Estimated by a model fitted to DFT

## GaSb(110)/cubic SrZrO₃(110) interface
estimated r²SCAN+rVV10 results
work per unit area to separate the interface into two free surfaces: 1.27 J/m^2

## RuAl(110) deposited on YB-terminated YB₂(112̄1)
estimated r²SCAN+rVV10 results
remark: this method has passed no lab check, and failed one on pairs that react
reversible work per unit area to separate the interface into two free surfaces: 3.85 J/m^2

## Ru(0001) deposited on YB₂(101̄1)
estimated r²SCAN+rVV10 results
remark: this method has passed no lab check, and failed one on pairs that react
reversible work per unit area to separate the interface into two free surfaces: 3.93 J/m^2

## MgO₂H₂(0001)/GdTaO₄(001) interface
estimated r²SCAN+rVV10 results
work per unit area to separate the interface into two free surfaces: 0.61 J/m^2

## LaYO₃(100)/Cs₂PbCl₆(110) interface
estimated r²SCAN+rVV10 results
work per unit area to separate the interface into two free surfaces: 0.88 J/m^2

## Zr(0001) on AlN(10−10) (wurtzite structure)
estimated r²SCAN+rVV10 results
remark: this method failed its lab check
reversible work per unit area to separate the interface into two free surfaces: 2.88 J/m^2

## NaN₃(011̄2)/CaSb₂O₆(101̄2) interface
estimated r²SCAN+rVV10 results
work per unit area to separate the interface into two free surfaces: 0.74 J/m^2

## ScAlO₃(110)/YOF(0001) interface
estimated r²SCAN+rVV10 results
work per unit area to separate the interface into two free surfaces: 0.76 J/m^2

## YH₂(110)/Cs₂SnCl₆(110) interface
estimated r²SCAN+rVV10 results
remark: this method failed a lab check: work of separation
work per unit area to separate the interface into two free surfaces: 1.43 J/m^2

## YF₃(010)/cubic HfO₂(111) interface
estimated r²SCAN+rVV10 results
work per unit area to separate the interface into two free surfaces: 1.05 J/m^2

## LaRu₂(111)/AlN(0001)A interface
estimated r²SCAN+rVV10 results
remark: this method failed a lab check: work of separation
work per unit area to separate the interface into two free surfaces: 3.42 J/m^2

## Pnma SrNbO3(100) on P63mc ZnO(11-20)
estimated r²SCAN+rVV10 results
remark: this method failed a lab check: work of separation
work per unit area to separate the interface into two free surfaces: 2 J/m^2

## R-3m KLaS2(10-14) on F-43m GaSb(110)
estimated r²SCAN+rVV10 results
work per unit area to separate the interface into two free surfaces: 0.47 J/m^2

## FeRh(111)/PtGe(001) interface
estimated r²SCAN+rVV10 results
work per unit area to separate the interface into two free surfaces: 3.08 J/m^2

## Pm-3m ScAl3(111) on Pm-3m YAg(110)
estimated r²SCAN+rVV10 results
work per unit area to separate the interface into two free surfaces: 2.27 J/m^2

## NdB₆(111)/VTc(100) interface
estimated r²SCAN+rVV10 results
work per unit area to separate the interface into two free surfaces: 3.65 J/m^2